Machine-learning estimates for real and hypothetical materials.

With ML-r2SCAN+rVV10 with HSE06 band edges, we obtain for P63/m PrBr3(10-10) on Pbcn Rh2S3(100) (remark: 4f levels left out) a valence offset (film less substrate) of -2.10 eV.